Neural-network predictions for materials that may not exist (not calculations)

compound & space group & theory & result \\
\hline
InPd2Ba2As & P-6m2 & ML-r2SCAN+rVV10 & 450 nm reflectance 35.9 % \\
RbHC4O4Cl6 & C2/c & ML-r2SCAN+rVV10 & single-crystal elastic constant C11 22 GPa \\
Bi2Li4O5 & Pnna & ML-DFT-r2SCAN & estimated V(∂Eg^dir/∂V) 2.12 eV \\
HfNi3Al2 & P3m1 & ML-DFT-r2SCAN & imaginary part of the interband dielectric function at 3 eV 13.6 \\